A fitted model's guesses for possibly hypothetical materials.

Calculations on a-Ga2O3-Y2O3-MgO (24.6 mol% MgO and 23.7 mol% Y2O3, balance Ga2O3) with ML-r²SCAN+rVV10 (remark: a learned potential made the glass) yield a volumetric mass density of 4.96 g cm⁻³.
Calculations on amorphous B5Co93W2 alloy with ML-DFT-r2SCAN (remark: a learned potential made the glass) yield a volumetric mass density of 9.11 g cm⁻³.